Estimated by a model fitted to DFT

## monoclinic hafnium(IV) oxide (space group P2_1/c, No. 14), F–Li defect pair (F_i–Li_i)
ML-HSE06 results
remark: shallow levels aren't counted
E(+/0) - E_VBM: 1.04 eV